Estimated by a model fitted to DFT

Crystal; Theory; Remark; Result
film of Mg(0001) on HfC(001); ML-estimated r2SCAN+rVV10; this method has passed no lab check, and failed one on pairs that react; work of interfacial separation per unit area 1.5 J/m^2
tetragonal Nb4N5(100) on cubic GeTe(100); ML-estimated r2SCAN+rVV10; this method failed a lab check: work of separation; interface separation energy 1.2 J/m^2
film of AgMg(110) on Ga-terminated Ti2GaC(0001); ML-estimated r2SCAN+rVV10; this method has passed no lab check, and failed one on pairs that react; work of interfacial separation per unit area 2.2 J/m^2
tetragonal BaS3(101) on trigonal Pr2O2Se(0001); ML-estimated r2SCAN+rVV10; -; interface separation energy 0.8 J/m^2
hexagonal BaAgSb(0001) on trigonal SnS2(0001); ML-estimated r2SCAN+rVV10; -; interface separation energy 0.7 J/m^2
TiAl(101) on Mo2N(100) (anti-anatase structure); ML-estimated r2SCAN+rVV10; this method has passed no lab check, and failed one on pairs that react; work of interfacial separation per unit area 3.7 J/m^2
orthorhombic HfSi(001) on cubic HgF2(111); ML-estimated r2SCAN+rVV10; this method failed a lab check: work of separation; interface separation energy 3.9 J/m^2
film of TiAl(101) on ε-TaN-structured TaN(11−20); ML-estimated r2SCAN+rVV10; this method has passed no lab check, and failed one on pairs that react; work of interfacial separation per unit area 3.1 J/m^2
cubic Si(110) on orthorhombic SiS2(100); ML-estimated r2SCAN+rVV10; -; interface separation energy 0.2 J/m^2
orthorhombic ScGe(010) on Fe2P-type Pd2Si(10-10); ML-estimated r2SCAN+rVV10; -; interface separation energy 2.5 J/m^2
hexagonal MoP(0001) on orthorhombic Cr3C2(101); ML-estimated r2SCAN+rVV10; -; interface separation energy 5.1 J/m^2
Fd-3m LuIr2(100) on P-31m BaSb2O6(10-12); ML-estimated r2SCAN+rVV10; this method failed a lab check: work of separation; interface separation energy 3.1 J/m^2
hexagonal ScTe(10-10) on hexagonal NbN(10-11); ML-estimated r2SCAN+rVV10; -; interface separation energy 1.7 J/m^2
P-Ti3AlC(111) on hexagonal Zr3Al3C5(0001); ML-estimated r2SCAN+rVV10; -; interface separation energy 3 J/m^2
tetragonal TiAl3(101) on cubic SnTe(111); ML-estimated r2SCAN+rVV10; this method failed a lab check: work of separation; interface separation energy 1.5 J/m^2
body-centered cubic Na(100) on face-centered cubic Pd(100); ML-estimated r2SCAN+rVV10; -; interface separation energy 1.9 J/m^2
Pnma YScO3(100) on I-42d ZnGeAs2(110); ML-estimated r2SCAN+rVV10; -; interface separation energy 1.2 J/m^2
cubic SrZrO3(110) on tetragonal AgGaSe2(101); ML-estimated r2SCAN+rVV10; -; interface separation energy 0.9 J/m^2
film of Pt(001) on Ti-terminated Ti3SiC2(0001); ML-estimated r2SCAN+rVV10; this method has passed no lab check, and failed one on pairs that react; work of interfacial separation per unit area 6.8 J/m^2
NaCl-type PaAs(100) on fcc Cu(111); ML-estimated r2SCAN+rVV10; -; interface separation energy 2.2 J/m^2
hexagonal Hf5Ge3(10-10) on orthorhombic CaZrO3(100); ML-estimated r2SCAN+rVV10; this method failed a lab check: work of separation; interface separation energy 2.4 J/m^2
Fm-3m DyH2(110) on I41/a SrMoO4(112); ML-estimated r2SCAN+rVV10; this method failed a lab check: work of separation; interface separation energy 1.2 J/m^2
P3121 AlPO4(0001) on Pnma SrCaSi(001); ML-estimated r2SCAN+rVV10; -; interface separation energy 2.2 J/m^2
CsCl-type ErMg(110) on hexagonal Ta5N6(0001); ML-estimated r2SCAN+rVV10; -; interface separation energy 2.9 J/m^2